CsF9MgRb3Zn in Cm, no. 8 by ML-r2SCAN meta-GGA → plasma energy ħω_p 0.43 eV
Mn6Ni16Si7 in I4/mmm, no. 139 by ML-r2SCAN meta-GGA → plasma energy ħω_p 2.20 eV
Co2In6Te in Immm, no. 71 by ML-r2SCAN meta-GGA → plasma energy ħω_p 2.74 eV
PdSi2Y3Zn3 in P-62m, no. 189 by ML-r2SCAN meta-GGA → plasma energy ħω_p 2.83 eV
AlLa8NbScTeY6 in P3, no. 143 by ML-r2SCAN meta-GGA → plasma energy ħω_p 1.64 eV
AlFe3Ho2 in R-3m, no. 166 by ML-r2SCAN meta-GGA → plasma energy ħω_p 2.33 eV
NiPdSe6 in C2/m, no. 12 by ML-r2SCAN meta-GGA → plasma energy ħω_p 2.15 eV
Rh5Sb2Y in Immm, no. 71 by ML-r2SCAN meta-GGA → plasma energy ħω_p 3.42 eV
Sr12Y18Al8Co3Ag2 in P-62m by ML-r2SCAN meta-GGA → plasma energy ħω_p 1.35 eV
Ca4Cu3Si in Pmm2 by ML-r2SCAN meta-GGA → plasma energy ħω_p 3.31 eV
Ca14La21MnPd20Pt2 in C2/m, no. 12 by ML-r2SCAN meta-GGA → plasma energy ħω_p 1.90 eV
Be2La3 in P4/mmm, no. 123 by ML-r2SCAN meta-GGA → plasma energy ħω_p 3.68 eV